Surrogate-model predictions for possibly hypothetical materials

Within ML-r²SCAN, Ce2O2S (P-3m1) is found to have an electron band mass of 2.8 m₀. NaMg2(HVO4)(VO4) (P-1) was studied in ML-r²SCAN, where its electron band mass equals 15.0 m₀. BaClF (P4/nmm) was studied in ML-r²SCAN, where its electron band mass equals 0.60 m₀. Within ML-r2SCAN+rVV10, AcOBr (P4/nmm) is found to have an electron band mass of 0.48 m₀. Bi5Te3W4Se8Br9 (P3m1) was studied in ML-r²SCAN, where its electron band mass equals 0.43 m₀. MgHf2N2S2 (R-3m) was studied in ML-r²SCAN, where its electron band mass equals 0.62 m₀. Within ML-r²SCAN, Cs2Na2NpPaO8 (Cm) is found to have an electron band mass of 36 m₀. Within ML-r2SCAN+U, NiIn2GeO6 (R3) is found to have an electron band mass of 0.252 m₀.